Estimates for ideal, clean interfaces

Calculations on I4/mmm MoSi2(110) on P63/mmc TlInS2(0001) with surrogate r²SCAN+rVV10 (remark: this method failed a lab check: work of separation) yield a work per unit area to separate the interface into two free surfaces of 0.86 J/m^2.

Calculations on a hexagonal HfB₂(0001)/matlockite-type CaHBr(001) junction with surrogate r²SCAN+rVV10 (remark: this method failed a lab check: work of separation) yield a work per unit area to separate the interface into two free surfaces of 0.43 J/m^2.

Calculations on an α-Co₂Si(001)/orthorhombic Si₂N₂O(010) junction with surrogate r²SCAN+rVV10 (remark: this method failed a lab check: work of separation) yield a work per unit area to separate the interface into two free surfaces of 2.08 J/m^2.

With surrogate r²SCAN+rVV10, we obtain for a cubic ZrMo₂(111)/B2 NdHg(111) junction a work per unit area to separate the interface into two free surfaces of 3.76 J/m^2.

Calculations on an orthorhombic CuSe₂(001)/cubic Fe(110) junction with surrogate r²SCAN+rVV10 yield a work per unit area to separate the interface into two free surfaces of 2.68 J/m^2.

Calculations on a NaCl-type InTe(111)/tetragonal VNi₃(112) junction with surrogate r²SCAN+rVV10 yield a work per unit area to separate the interface into two free surfaces of 2.16 J/m^2.

With surrogate r²SCAN+rVV10, we obtain for a W5Si3-type V₅Si₃(100)/cubic BAs(100) junction (remark: this method failed a lab check: work of separation) a work per unit area to separate the interface into two free surfaces of 3.73 J/m^2.

With surrogate r²SCAN+rVV10, we obtain for a cubic HfC(100)/antifluorite Na₂O(111) junction (remark: this method failed a lab check: work of separation) a work per unit area to separate the interface into two free surfaces of 0.6 J/m^2.

With surrogate r²SCAN+rVV10, we obtain for a tetragonal Cu₂ZnGeSe₄(101)/rhombohedral RbLuO₂(101̄4) junction a work per unit area to separate the interface into two free surfaces of 0.6 J/m^2.

With surrogate r²SCAN+rVV10, we obtain for Fm-3m TaN(100) on Cmcm TiSi2(001) a work per unit area to separate the interface into two free surfaces of 2.27 J/m^2.

With surrogate r²SCAN+rVV10, we obtain for a rhombohedral Y₂C(101̄4)/ζ-Fe2N-type V₂C(110) junction a work per unit area to separate the interface into two free surfaces of 3.05 J/m^2.

With surrogate r²SCAN+rVV10, we obtain for a monoclinic HfSe₃(001)/monoclinic Cu₂GeS₃(010) junction a work per unit area to separate the interface into two free surfaces of 0.38 J/m^2.

Calculations on a cubic Laves phase NdMg₂(110)/cubic LiZn(110) junction with surrogate r²SCAN+rVV10 yield a work per unit area to separate the interface into two free surfaces of 1.77 J/m^2.

Calculations on a trigonal Te(101̄0)/orthorhombic MgB₇(011) junction with surrogate r²SCAN+rVV10 yield a work per unit area to separate the interface into two free surfaces of 1.33 J/m^2.

With surrogate r²SCAN+rVV10, we obtain for Cmce Ga(001) on Pnma Co2Si(100) a work per unit area to separate the interface into two free surfaces of 3.86 J/m^2.

Calculations on P21/c Pt5Se4(001) on Pbam Ti9Se2(010) with surrogate r²SCAN+rVV10 yield a work per unit area to separate the interface into two free surfaces of 2.12 J/m^2.

Calculations on Pn-3m Cu2O(110) on I-42d CdSnAs2(110) with surrogate r²SCAN+rVV10 yield a work per unit area to separate the interface into two free surfaces of 1.25 J/m^2.

With surrogate r²SCAN+rVV10, we obtain for I4/mcm Cr5B3(112) on R-3m MoB2(10-14) a work per unit area to separate the interface into two free surfaces of 5.55 J/m^2.

Calculations on a face-centered cubic Pd(100)/tetragonal Hf₃Te₂(001) junction with surrogate r²SCAN+rVV10 yield a work per unit area to separate the interface into two free surfaces of 1.73 J/m^2.

With surrogate r²SCAN+rVV10, we obtain for the interface between Sr(001) and CaSnO₃(001) (remark: this method failed a lab check: a work of adhesion's change between two substrates) a reversible work per unit area to separate the interface into two free surfaces of 2.34 J/m^2.

With surrogate r²SCAN+rVV10, we obtain for a cubic HfB₁₂(111)/hexagonal FeSn(0001) junction a work per unit area to separate the interface into two free surfaces of 5.19 J/m^2.

With surrogate r²SCAN+rVV10, we obtain for the interface between Ag(001) and TaN-terminated tungsten carbide-type TaN(101̄1) (remark: this method has passed no lab check, and failed one on pairs that react) a reversible work per unit area to separate the interface into two free surfaces of 2.03 J/m^2.

Calculations on Fm-3m MgO(100) on Immm K2PtS2(011) with surrogate r²SCAN+rVV10 yield a work per unit area to separate the interface into two free surfaces of 0.4 J/m^2.

Calculations on a trigonal Sb₂Te(0001)/cubic Nb₃Ge(111) junction with surrogate r²SCAN+rVV10 yield a work per unit area to separate the interface into two free surfaces of 2.51 J/m^2.